Neural-network predictions for possibly hypothetical materials (not calculations)

| crystal | symmetry | system | theory | kL (no isotope scattering) [W/(m·K)] |
|---|---|---|---|---|
| CaCrCl5 | P212121 | at 300 K | ML-r²SCAN+U | 0.84 |